Machine-learning estimates, not calculations

P-3m1 Ac2O3(0001) on a P63/mmc Mg3BN3(10-12) substrate was studied in ML-r2SCAN+rVV10, where its work per unit area to separate the interface into two free surfaces equals 1.5 J m⁻².
Within ML-r2SCAN+rVV10, Pnma HfSi(001) on a Pmn21 Ag3PSe4(110) substrate (remark: this method failed a lab check: work of separation) is found to have a work per unit area to separate the interface into two free surfaces of 1.5 J m⁻².
Within ML-r2SCAN+rVV10, Fm-3m AgBr(110) on a Fdd2 Ba3P4(010) substrate is found to have a work per unit area to separate the interface into two free surfaces of 1.1 J m⁻².
R-3m BaGeF6(11-20) on P-3m1 PtS2(0001) was studied in ML-r2SCAN+rVV10, where its work per unit area to separate the interface into two free surfaces equals 0.2 J m⁻².
P63/mmc La(0001) on a P-1 CaGe2O5(100) substrate was studied in ML-r2SCAN+rVV10 (remark: this method failed a lab check: work of separation), where its work per unit area to separate the interface into two free surfaces equals 2.9 J m⁻².
Fdd2 Sr3P4(100) on a F-43m InP(100) substrate was studied in ML-r2SCAN+rVV10, where its work per unit area to separate the interface into two free surfaces equals 1.6 J m⁻².
Within ML-r2SCAN+rVV10, I4/mcm Ta2Ni(211) on a P63/mmc Hf2S(0001) substrate is found to have a work per unit area to separate the interface into two free surfaces of 4.3 J m⁻².
Within ML-r2SCAN+rVV10, 4H SiC(10-10) on a Cmcm CsCuO(010) substrate is found to have a work per unit area to separate the interface into two free surfaces of 0.8 J m⁻².